Machine-learning estimates for materials that may not exist (not first-principles results)

| Compound | Space group | Functional | Estimated electronic band gap [eV] |
|---|---|---|---|
| Ba2ZrAlN | Cmcm, no. 63 | ML-r²SCAN | 0.00 |